Output of a DFT surrogate for known or invented materials:

With ML-r2SCAN+rVV10 with HSE06 band edges, we obtain for the NbSi<sub>2</sub> (10-10) [P6<sub>2</sub>22]/SiO<sub>2</sub> (100) [P4<sub>1</sub>2<sub>1</sub>2] interface (remark: this method failed a lab check) an electron barrier of 3.16 eV.
With ML-r2SCAN+rVV10 with HSE06 band edges, we obtain for P63/mmc Ti2AlC(0001) on Ia-3 Pr2O3(110) (remark: this method failed a lab check; 4f levels left out) an electron barrier of 0.76 eV.
With ML-r2SCAN+rVV10 with HSE06 band edges, we obtain for the InBi (001) [P4/nmm]/GaSb (110) [F-43m] interface (remark: this method failed a lab check) an electron barrier of 0.62 eV.
With ML-r2SCAN+rVV10 with HSE06 band edges, we obtain for the PtCoO<sub>2</sub> (01-12) [R-3m]/RuSi (100) [P2<sub>1</sub>3] interface (remark: this method failed a lab check) an electron barrier of 0.42 eV.
With ML-r2SCAN+rVV10 with HSE06 band edges, we obtain for Pm-3m HfIr3(100) on P42/nmc HfO2(001) (remark: this method failed a lab check) an electron barrier of 1.89 eV.
Calculations on the Cu<sub>3</sub>Al (100) [Pmmn]/La<sub>2</sub>Pd<sub>2</sub>O<sub>5</sub> (110) [P4<sub>2</sub>/m] interface with ML-r2SCAN+rVV10 with HSE06 band edges (remark: this method failed a lab check) yield an electron barrier of 0.83 eV.
With ML-r2SCAN+rVV10 with HSE06 band edges, we obtain for the TiSi (001) [Pnma]/Na<sub>2</sub>S (110) [Fm-3m] interface, lattice match 2 (remark: this method failed a lab check) an electron barrier of 0.66 eV.
With ML-r2SCAN+rVV10 with HSE06 band edges, we obtain for the NbN (10-10) [P-6m2]/NaBr (100) [Fm-3m] interface (remark: this method failed a lab check) an electron barrier of 4.00 eV.
Calculations on the MoO<sub>2</sub> (101) [P4<sub>2</sub>/mnm]/MgO (100) [Fm-3m] interface, lattice match 2 with ML-r2SCAN+rVV10 with HSE06 band edges (remark: this method failed a lab check) yield an electron barrier of 3.02 eV.
Calculations on the TaAs<sub>2</sub> (20-1) [C2/m]/MgAl<sub>2</sub>O<sub>4</sub> (110) [Fd-3m] interface with ML-r2SCAN+rVV10 with HSE06 band edges (remark: this method failed a lab check) yield an electron barrier of 3.50 eV.
With ML-r2SCAN+rVV10 with HSE06 band edges, we obtain for the LaRh<sub>2</sub> (100) [Fd-3m]/Ca<sub>2</sub>SnO<sub>4</sub> (111) [Pbam] interface (remark: this method failed a lab check) an electron barrier of 0.66 eV.
With ML-r2SCAN+rVV10 with HSE06 band edges, we obtain for the Pt (111) [Fm-3m]/SrZn<sub>2</sub>As<sub>2</sub> (0001) [P-3m1] interface (remark: this method failed a lab check) an electron barrier of 0.61 eV.
Calculations on P-6m2 MoP(0001) on Pmc21 ScAlN2(010) [wurtzite (10-10)] with ML-r2SCAN+rVV10 with HSE06 band edges (remark: this method failed a lab check) yield an electron barrier of 1.73 eV.
Calculations on the Ga (100) [Cmce]/TiS<sub>3</sub> (001) [P2<sub>1</sub>/m] interface with ML-r2SCAN+rVV10 with HSE06 band edges (remark: this method failed a lab check) yield an electron barrier of 0.23 eV.
With ML-r2SCAN+rVV10 with HSE06 band edges, we obtain for the Cu<sub>2</sub>SnTe<sub>3</sub> (010) [Imm2]/ZnSe (110) [F-43m] interface (remark: this method failed a lab check) an electron barrier of 1.02 eV.
With ML-r2SCAN+rVV10 with HSE06 band edges, we obtain for P63/mmc Ru2B3(10-10) on Cmce Bi2TeO6(111) (remark: this method failed a lab check) an electron barrier of 0.23 eV.
With ML-r2SCAN+rVV10 with HSE06 band edges, we obtain for the NiTe<sub>2</sub> (0001) [P-3m1]/SrZn<sub>2</sub>As<sub>2</sub> (0001) [P-3m1] interface (remark: this method failed a lab check) an electron barrier of 0.99 eV.
Calculations on Pm-3m ZrIr3(110) on Fm-3m Na2Te(111) with ML-r2SCAN+rVV10 with HSE06 band edges (remark: this method failed a lab check) yield an electron barrier of 0.47 eV.
Calculations on P6222 NbSi2(10-10) on P63mc AlN(11-20), fit 2 with ML-r2SCAN+rVV10 with HSE06 band edges (remark: this method failed a lab check) yield an electron barrier of 2.49 eV.
With ML-r2SCAN+rVV10 with HSE06 band edges, we obtain for the Co<sub>2</sub>FeGa (111) [Fm-3m]/XeIF<sub>7</sub> (112) [I4/m] interface, lattice match 4 (remark: this method failed a lab check) an electron barrier of 1.56 eV.
With ML-r2SCAN+rVV10 with HSE06 band edges, we obtain for the YAg (110) [Pm-3m]/ScAlO<sub>3</sub> (100) [Pnma] interface (remark: this method failed a lab check) an electron barrier of 1.78 eV.
Calculations on the ZrB<sub>12</sub> (100) [Fm-3m]/ZrO<sub>2</sub> (110) [Pca2<sub>1</sub>] interface, lattice match 2 with ML-r2SCAN+rVV10 with HSE06 band edges (remark: this method failed a lab check) yield an electron barrier of 1.61 eV.
Calculations on the Zr<sub>5</sub>Al<sub>3</sub>C (10-10) [P6<sub>3</sub>/mcm]/BiVO<sub>4</sub> (11-1) [C2/c] interface with ML-r2SCAN+rVV10 with HSE06 band edges (remark: this method failed a lab check) yield an electron barrier of 0.21 eV.
Calculations on Fm-3m CoSi2(110) on R-3m Ba3Nb2O8(01-12) with ML-r2SCAN+rVV10 with HSE06 band edges (remark: this method failed a lab check) yield an electron barrier of 2.26 eV.